Machine-learning estimates, not calculations

ML-predicted HSE06 run on β-Ga2O3 (C2/m), phosphorus atom occupying an oxygen site paired with a Zn_Ga substitution finished: binding energy (positive if they attract) (P_O(+5) + Zn_Ga(+1) → P_O–Zn_Ga(+6)) = 3.56 eV